Surrogate-model predictions

* alpha-Al2O3 [R-3c], Fe on Al's site next to La on Al's site: estimated HSE06 association energy for Fermi energy at mid-gap (energy cost of separating the pair) 0.31 eV
* aluminum nitride, La-vacancy pair (La_Al–Va_N): ML-HSE06 association energy for La_Al× + Va_N• ⇌ (La_Al–Va_N)• (energy cost of separating the pair) 1.44 eV
* bixbyite indium sesquioxide, Be-vacancy pair (Be_In–Va_In): ML-predicted HSE06 association energy for Be_In• + Va_In× ⇌ (Be_In–Va_In)• (energy cost of separating the pair) 1.45 eV
* rutile (titania), B-Ta pair (B_Ti–Ta_Ti): ML-estimated HSE06 association energy for B_Ti• + Ta_Ti• ⇌ (B_Ti–Ta_Ti)•• (energy cost of separating the pair) 0.16 eV
* gallium(III) nitride, C-Ni pair (C_Ga–Ni_Ga): surrogate HSE06 association energy for C_Ga• + Ni_Ga• ⇌ (C_Ga–Ni_Ga)•• (energy cost of separating the pair) 0.58 eV
* HZO [Pc, #7], P-Cr pair (P_Zr–Crᵢ), ordered alloy: ML-predicted HSE06 association energy for P_Zr′ + Crᵢ× ⇌ (P_Zr–Crᵢ)′ (energy cost of separating the pair) 1.64 eV
* β-Si3N4 [P63/m], Br on N's site next to Zr on Si's site: ML-predicted HSE06 association energy for Br_N•• + Zr_Si× ⇌ (Br_N–Zr_Si)•• (energy cost of separating the pair) 0.46 eV
* monoclinic gallia, Te-vacancy pair (Te_O–Va_Ga): estimated HSE06 association energy for Te_O•• + Va_Ga′ ⇌ (Te_O–Va_Ga)• (energy cost of separating the pair) 5.7 eV
* silicon, Ba-Cu pair (Ba_Si–Cuᵢ): estimated HSE06 association energy for Ba_Si• + Cuᵢ• ⇌ (Ba_Si–Cuᵢ)•• (energy cost of separating the pair) 0.49 eV
* MgO [Fm-3m], vacancy of O next to a vacancy of O: ML-estimated HSE06 association energy for Va_O× + Va_O× ⇌ (Va_O–Va_O)× (energy cost of separating the pair) 0.1 eV
* zinc(II) oxide, S-Se pair (S_O–Se_O): ML-estimated HSE06 association energy for Fermi energy at the valence band edge (energy cost of separating the pair) 0.48 eV
* monoclinic zirconium oxide, Ba-Ta pair (Ba_Zr–Ta_Zr): ML-predicted HSE06 association energy for neutral defects (energy cost of separating the pair) 3.25 eV